Machine-learning estimates, not calculations

Task: estimate the estimated r2SCAN result for Nb_int(+2) in CdTe (F-43m) (zinc-blende).
Answer: migration barrier 1.2 eV

Q: What does estimated r2SCAN give for the +1 state of K on interstitial sites in Cu2O (cuprite)?
A: The migration barrier is 0.23 eV.

Task: estimate the ML-r2SCAN result for mobile interstitial P in charge state +2 in 4H-SiC.
Answer: migration energy 1.77 eV

Q: What does ML-predicted r2SCAN give for W(Si) diffusing via V(Si) in NiSi (orthorhombic)?
A: The migration barrier is 1.86 eV.

Q: What does surrogate r2SCAN give for diffusing Pt interstitials with charge 0 in ZrO2 (P42/nmc) (tetragonal)?
A: The migration enthalpy is 1.52 eV.

Task: estimate the ML-estimated r2SCAN result for mobile interstitial In in the +1 charge state in ZnTe (F-43m) (zinc-blende).
Answer: migration enthalpy 1.05 eV

Q: What does estimated r2SCAN give for the Cr_Nb–V_Nb complex in Nb (bcc)?
A: The migration barrier is 1.05 eV.

Q: What does ML-estimated HSE06 give for diffusing He interstitials in the -2 charge state in Si2N2O (orthorhombic)?
A: The rate-limiting migration barrier is 0.92 eV.

Q: What does surrogate r2SCAN give for substitutional W on the Si sublattice diffusing with a Si vacancy in CoSi2 (fluorite-type)?
A: The migration energy is 2.25 eV.

Q: What does estimated r2SCAN give for B migration by the interstitial mechanism in CaF2 (Fm-3m) (fluorite-type, charge +1)?
A: The kinetic barrier to long-range diffusion is 0.97 eV.

Task: estimate the ML-HSE06 result for Y_i, q = +3 in SiO2 (α-quartz).
Answer: activation energy for migration 0.55 eV

Q: What does surrogate HSE06 give for Mo migration by the interstitial mechanism in Sc2O3 (Ia-3) (bixbyite, charge +2)?
A: The migration enthalpy is 2.08 eV.